A fitted model's guesses for real and hypothetical materials (not first-principles results):

formula; symmetry; case; functional; remark; result
Sr2ZnO2(SO4); #131; -; ML-HSE06; -; estimated band gap Eg 3.83 eV
2L-BiSBr; -; -; ML-r²SCAN+rVV10; this method failed a lab check; work of adhesion 0.244 J/m^2
ThFe6Sn6; #191; -; ML-r2SCAN; -; modulus of elasticity in shear 61 GPa
monoclinic ZnV2O6(201) on hexagonal WSe2(0001), fit 2; -; -; ML-r²SCAN+rVV10 with HSE06 band edges; -; valence band offset Ev(ZnV2O6) − Ev(WSe2) -3.25 eV
Nb5Te4 in contact with InP(100); -; -; ML-r2SCAN; -; γ_int 0.44 J/m^2
crystalline NbPd/amorphous ZrO2; -; -; ML-r2SCAN; a learned potential made the glass; work per unit area to separate the interface without relaxation 3.11 J/m^2
Ta(110) on ScPO4(100) (zircon structure); -; -; ML-r²SCAN+rVV10; this method failed a lab check; interfacial work of separation 1.22 J/m^2
(10-11) LaZr2Ni9 surface; #166; -; ML-r2SCAN; -; work function Φ 3.31 eV
V2Zn26Cd17Rh2; R-3m; -; ML-r²SCAN+rVV10; -; estimated band gap Eg 0.00 eV
amorphous SiO2/HfO2 interface modified by an oxide layer of 75 at.% Lu and 25 at.% Gd on a cation basis; -; -; ML-r2SCAN; "a learned potential made the glass; this method failed a lab check; the HfO2 is largely crystalline"; ΔVt -0.292 V
MgMn3CrO8; #12; -; ML-r²SCAN+U; without LO-TO splitting; top zone-centre optical mode 677 1/cm
ThZrNi3SnIr; #62; -; ML-PBEsol; -; estimated band gap Eg 0.00 eV
CaPd2Si2; #33; -; ML-r2SCAN; -; E_form -0.76 eV atom⁻¹
(100) HfCo2Au surface; #123; -; ML-r2SCAN; -; surface energy per unit area 2.17 J/m^2
Ibam SiSe2(110) on I4/mmm Ba4As2O(001); -; -; ML-r²SCAN+rVV10; this method failed a lab check; interfacial work of separation 0.32 J/m^2
(21-31) Zn3BaB6O13 surface; #160; -; ML-PBEsol; -; surface energy per unit area 0.99 J/m^2
a-W0.66Hf0.24La0.1O2.61; -; -; ML-r²SCAN+rVV10; a learned potential made the glass; mass density (ρ) 6.16 g/cm³
monoclinic AlGa3N4(010) [wurtzite (11-20)]/cubic GaP(110); -; -; ML-r²SCAN+rVV10; this method failed a lab check; interfacial work of separation 1.24 J/m^2
trigonal Ta2C(0001)/tetragonal MgF2(100); -; -; ML-r²SCAN+rVV10 with HSE06 band edges; this method failed a lab check; ΦBn 2.62 eV
ZnSe; #186; As_Se; ML-HSE06; further charges may be stable; ε(0/−1) − Ev 0.61 eV
ZnTiO3(0001) (ilmenite type) covered by Sn(100); -; -; ML-r²SCAN+rVV10; this method failed a lab check; interfacial work of separation 0.69 J/m^2
Ac2Si2O7; P21/c; temperature: 300; ML-r2SCAN; -; isotope-pure κph at room temperature, averaged over directions (BTE, r2SCAN) 1.31 W/mK
orthorhombic Ag2GeO3(011) on trigonal SrMg2Bi2(0001); -; -; ML-r²SCAN+rVV10 with HSE06 band edges; -; valence band offset Ev(Ag2GeO3) − Ev(SrMg2Bi2) -1.72 eV
Ca2RhIrSn4; Pmmm; -; ML-r2SCAN; -; bulk elastic modulus 80 GPa